In place of calculations or measurements, all entries below give a machine-learned model's estimate of what the named method would yield. Some random noise has been added.

For the Pd_i defect at the interface of Ge(111) with an overlayer of Pd₂Si (remark: an idealized interface), the ML-estimated DFT-r2SCAN bulk-to-interface segregation energy is -2.0 eV.
The ML-estimated DFT-r2SCAN number for the bulk-to-interface transfer energy (dopant energy at the best interface site minus that in the semiconductor) of a single Hf interstitial placed at the Pb-on-Si(111) interface (remark: an idealized interface) is -2.0 eV.
The ML-estimated DFT-r2SCAN number for the segregation energy (negative when the best interface site is more stable than a site inside the semiconductor) of the Cr interstitial at the boundary between Si(111) and a film of Ga (α-gallium) (remark: an idealized interface) is -1.3 eV.
[ML-estimated DFT-r2SCAN] The segregation energy per atom (most stable interface position minus a position inside the semiconductor) for a substitutional N atom at the junction of a-Al₀.₆Ti₀.₄O₁.₇ and Si(001) (remark: an idealized interface; a learned potential made the glass) is -2.05 eV.
If ML-estimated DFT-r2SCAN is used for an interstitial Cl atom sitting between the Ag film and the Ge(110) surface (remark: an idealized interface), the resulting interfacial segregation energy is -1.31 eV.
If you need the segregation energy (best interface site versus semiconductor bulk, negative values favour pile-up) for a single Ni interstitial at the SiGe₃(001) face beneath a layer of a-Y₀.₉Hf₀.₁O₁.₅₅ (remark: an idealized interface; a learned potential made the glass), ML-estimated DFT-r2SCAN gives 0.0 eV.
The ML-estimated DFT-r2SCAN prediction for the segregation energy (energy change on moving the dopant from inside the semiconductor to its most stable interface site) of As on the Si sublattice at the interface that Si(110) forms with CuS₂ (remark: an idealized interface) is -0.39 eV.
As for interstitial Zn at the Si(111) face beneath a layer of Al (remark: an idealized interface), the dopant segregation energy with ML-estimated DFT-r2SCAN comes out at about -2.4 eV.
Applied to ScZn₁₂ on Si(111) with S occupying one Si site at the interface (remark: an idealized interface), ML-estimated DFT-r2SCAN gives the segregation energy (energy change on moving the dopant from inside the semiconductor to its most stable interface site) as about -2.0 eV.
The ML-estimated DFT-r2SCAN data give the energy of segregation (dopant at the optimal interface site minus dopant in the semiconductor) for the Pt_i defect at the a-Ti₀.₆Zn₀.₄O₁.₆/SiGe(001) interface (remark: an idealized interface; a learned potential made the glass) as -0.8 eV.
ML-estimated DFT-r2SCAN best-site segregation energy for an interface between YPt₃ and Ge(111) containing the Bi_Ge substitutional defect (remark: an idealized interface): -1.5 eV.
With exchange and correlation described by ML-estimated DFT-r2SCAN, the segregation energy per atom (most stable interface position minus a position inside the semiconductor) for the Na_i defect in the interfacial region of Ti₅Ge₃ (Mn5Si3 type)/SiGe(110) (remark: an idealized interface) is -0.6 eV.
System: a single W interstitial at the buried interface of NiGe-covered Ge(001) (remark: an idealized interface); functional: ML-estimated DFT-r2SCAN; interface segregation energy (referenced to the dopant inside the semiconductor, negative if the best interface site attracts it): about -2.50 eV.
Property: dopant segregation energy (positive if the dopant prefers the semiconductor interior to every interface site); system: the Al-on-Ge substitution at the interface of CaSi on Ge(110) (remark: an idealized interface); ML-estimated DFT-r2SCAN value: 0.1 eV.
